Surrogate-model predictions

ML-HSE06 with spin–orbit coupling run on In₀.₁₈₇₅Ga₀.₈₁₂₅As₀.₅₆₂₅P₀.₄₃₇₅–GaAs heterointerface, pseudomorphic on InP(001) (remark: this method failed a lab check) finished: hole barrier from the first layer into the second = -0.14 eV
ML-HSE06 with spin–orbit coupling run on In₀.₅₆₂₅Ga₀.₄₃₇₅As–In₀.₃₇₅Al₀.₁₂₅Ga₀.₅As heterointerface, pseudomorphic on GaSb(001) (remark: this method failed a lab check) finished: hole barrier from the first layer into the second = -0.01 eV
ML-HSE06 with spin–orbit coupling run on In₀.₂₅Ga₀.₇₅As₀.₃₁₂₅Sb₀.₆₈₇₅–AlSb heterointerface, pseudomorphic on AlAs₀.₈₇₅P₀.₁₂₅(001) (remark: this method failed a lab check) finished: hole barrier from the first layer into the second = 0.29 eV
ML-HSE06 with spin–orbit coupling run on In0.375Al0.625As0.1875P0.8125/In0.5Al0.5P on GaAs0.75P0.25(001) (remark: this method failed a lab check) finished: hole barrier from the first layer into the second = 0.08 eV
ML-HSE06 with spin–orbit coupling run on In₀.₃₇₅Al₀.₆₂₅As₀.₉₃₇₅Sb₀.₀₆₂₅–Si₀.₂₈₁₂₅Ge₀.₇₁₈₇₅ heterointerface, pseudomorphic on GaAs(001) (remark: this method failed a lab check) finished: hole barrier from the first layer into the second = -0.42 eV
ML-HSE06 with spin–orbit coupling run on Al₀.₁₈₇₅Ga₀.₈₁₂₅As–In₀.₃₇₅Al₀.₆₂₅P heterointerface, pseudomorphic on Ge(001) (remark: this method failed a lab check) finished: hole barrier from the first layer into the second = 0.69 eV
ML-HSE06 with spin–orbit coupling run on Si₀.₀₆₂₅Ge₀.₉₃₇₅–Si₀.₇₅Ge₀.₂₅ heterointerface, pseudomorphic on Si₀.₂₅Ge₀.₇₅(001) (remark: this method failed a lab check) finished: hole barrier from the first layer into the second = 0.47 eV
ML-HSE06 with spin–orbit coupling run on Zn₀.₃₇₅Cd₀.₆₂₅Se–In₀.₁₈₇₅Al₀.₈₁₂₅As heterointerface, pseudomorphic on AlAs₀.₅₅Sb₀.₄₅(001) (remark: this method failed a lab check) finished: hole barrier from the first layer into the second = -0.55 eV
ML-HSE06 with spin–orbit coupling run on AlAs0.25P0.75/In0.25Al0.1875Ga0.5625P on GaP(001) (remark: this method failed a lab check) finished: hole barrier from the first layer into the second = -0.36 eV
ML-HSE06 with spin–orbit coupling run on GaSb–In₀.₉₃₇₅Ga₀.₀₆₂₅P heterointerface, pseudomorphic on In₀.₆₂₅Al₀.₃₇₅As(001) (remark: this method failed a lab check) finished: hole barrier from the first layer into the second = 1.15 eV
ML-HSE06 with spin–orbit coupling run on In₀.₅Ga₀.₅As–AlAs₀.₀₆₂₅Sb₀.₉₃₇₅ heterointerface, pseudomorphic on InP(001) (remark: this method failed a lab check) finished: hole barrier from the first layer into the second = -0.39 eV
ML-HSE06 with spin–orbit coupling run on In₀.₅₆₂₅Al₀.₄₃₇₅Sb–MgSe₀.₈₇₅Te₀.₁₂₅ heterointerface, pseudomorphic on ZnTe(001) (remark: this method failed a lab check) finished: hole barrier from the first layer into the second = 2.11 eV